Approximate values from a learned model for materials that may not exist.

In0.0625Ga0.9375As0.8125Sb0.1875/Al0.75Ga0.25As0.875P0.125 on InAs0.9375Sb0.0625(110); ML-HSE06 with spin–orbit coupling (remark: this method failed a lab check); valence-band edge of the first layer above that of the second layer 0.5 eV
interface of Ga0.875In0.125As with Hg0.375Zn0.4375Cd0.1875S, strained to GaAs (001); ML-HSE06 with spin–orbit coupling (remark: this method failed a lab check); valence-band edge of the first layer above that of the second layer 1.1 eV
interface of InSb0.125As0.875 with In0.4375Ga0.5625As0.375Sb0.625, strained to In0.875Al0.125As (001); ML-HSE06 with spin–orbit coupling (remark: this method failed a lab check); valence-band edge of the first layer above that of the second layer -0.3 eV
interface of Ga0.875In0.125As with Al0.5Ga0.5As0.5625Sb0.4375, strained to InP (001); ML-HSE06 with spin–orbit coupling (remark: this method failed a lab check); valence-band edge of the first layer above that of the second layer 0.0 eV
GaAs/Cd0.25Mg0.75S0.6875Te0.3125 on GaP(001); ML-HSE06 with spin–orbit coupling (remark: this method failed a lab check); valence-band edge of the first layer above that of the second layer 0.7 eV
Al0.0625Ga0.9375As0.375P0.625/GaAs on Ge(110); ML-HSE06 with spin–orbit coupling (remark: this method failed a lab check); valence-band edge of the first layer above that of the second layer -0.2 eV
In0.25Al0.5625Ga0.1875As/GaAs0.375P0.625 on GaAs(001); ML-HSE06 with spin–orbit coupling (remark: this method failed a lab check); valence-band edge of the first layer above that of the second layer -0.1 eV
interface of InP0.25As0.75 with GaSb, strained to GaSb (001); ML-HSE06 with spin–orbit coupling (remark: this method failed a lab check); valence-band edge of the first layer above that of the second layer -0.6 eV